monolayer Bi2Se3/Mg(0001) by ML-r2SCAN+rVV10 with HSE06 band edges (remark: this method failed a lab check) -> Schottky barrier to the conduction band -0.9 eV
KGdSe2O8 in P-3m1, trigonal, Se-on-Gd antisite defect by ML-r2SCAN with HSE06 band edges (remark: further charges may be stable) -> transition level ε(0/−) measured from the VBM 3.4 eV